A fitted model's guesses for possibly hypothetical materials

monoclinic ordered Cs0.5Na0.5LaS2 (P2, no. 3) / ML-HSE06 / predicted minimum direct band gap 3.2 eV
Zr2Ta2Ga2S3O9 (P-1) / ML-HSE06 / predicted minimum direct band gap 2.7 eV
RbPaAs2 (R-3m) / ML-r²SCAN / predicted minimum direct band gap 1.4 eV
KNaLi2(SO4)2 (P212121) / ML-HSE06 / predicted minimum direct band gap 7.6 eV
Li2MgNi2O6 (C2/m) / ML-r²SCAN / predicted minimum direct band gap 1.5 eV
orthorhombic Rb2RuIF8 (Immm, no. 71) / ML-HSE06 / predicted minimum direct band gap 2.7 eV
rhombohedral terbium bismuth oxide Tb3BiO6 (R-3, no. 148) / ML-HSE06 (remark: 4f levels left out) / predicted minimum direct band gap 3.9 eV
trigonal Fe3P2Pd9F30 (P321, no. 150) / ML-r²SCAN+rVV10 / predicted minimum direct band gap 0.5 eV
C14F10Br2HgN4S2 (C2/c) / ML-r²SCAN+rVV10 / predicted minimum direct band gap 2.5 eV
cubic yttrium bismuth oxide Y3Bi5O12 (I213, no. 199) / ML-HSE06 / predicted minimum direct band gap 3.9 eV
orthorhombic H5C11I2N3 (Cmce, no. 64) / ML-r²SCAN+rVV10 / predicted minimum direct band gap 2.2 eV
triclinic Hg2SbF6 (P-1, no. 2) / ML-HSE06 / predicted minimum direct band gap 1.1 eV
tetragonal barium thorium oxide Ba2ThO4 (I4/mmm, no. 139) / ML-r²SCAN+U / predicted minimum direct band gap 3.7 eV
orthorhombic rubidium cobalt sulfide Rb2Co3S4 (Fmmm, no. 69) / ML-r²SCAN / predicted minimum direct band gap 1.1 eV
trigonal lanthanum yttrium palladium fluoride La3YPd4F28 (P-3, no. 147) / ML-r²SCAN / predicted minimum direct band gap 2.6 eV
orthorhombic rubidium vanadium silver oxide RbV2AgO6 (Cmcm, no. 63) / ML-HSE06 / predicted minimum direct band gap 3.6 eV
tetragonal Cs2HfIBr5 (I4mm, no. 107) / ML-r²SCAN+rVV10 / predicted minimum direct band gap 3.0 eV
Rb3LaAc2S6 (C2/m) / ML-r²SCAN+rVV10 / predicted minimum direct band gap 3.2 eV
monoclinic thallium copper bismuth oxide Tl2CuBiO4 (P21, no. 4) / ML-HSE06 / predicted minimum direct band gap 2.4 eV
orthorhombic calcium tin telluride CaSnTe2 (Cmcm, no. 63) / ML-HSE06 / predicted minimum direct band gap 0.8 eV
monoclinic LiUO2(BO3) (P21/c, no. 14) / ML-HSE06 / predicted minimum direct band gap 4.0 eV
monoclinic RbTlGeSeS2 (C2/m, no. 12) / ML-HSE06 / predicted minimum direct band gap 2.6 eV
orthorhombic niobium palladium sulfide Nb2Pd3S8 (Cmcm, no. 63) / ML-HSE06 / predicted minimum direct band gap 1.2 eV
orthorhombic ZrTi3AlGe11N21 (Pnma, no. 62) / ML-r²SCAN / predicted minimum direct band gap 1.8 eV
monoclinic C16Br16Au2Cl4CuN10 (C2/m, no. 12) / ML-r²SCAN+rVV10 / predicted minimum direct band gap 1.0 eV
KCaBO3 (C2/m) / ML-HSE06 / predicted minimum direct band gap 5.7 eV
C12H8P2N4 (C2/c) / ML-r²SCAN+rVV10 / predicted minimum direct band gap 2.5 eV
orthorhombic aluminum rhodium oxide AlRh3O6 (Cmc21, no. 36) / ML-HSE06 / predicted minimum direct band gap 2.6 eV
hexagonal NaGeP (P63mc, no. 186) / ML-GW (G0W0 from r²SCAN) / predicted minimum direct band gap 2.3 eV
Pb5Bi4Si2Se13 (P1) / ML-r²SCAN+rVV10 / predicted minimum direct band gap 1.2 eV
tetragonal titanium iridium oxide Ti14IrO30 (P-42m, no. 111) / ML-r²SCAN / predicted minimum direct band gap 0.7 eV
triclinic Zr2Mn4CuSn2O17 (P-1, no. 2) / ML-HSE06 / predicted minimum direct band gap 2.9 eV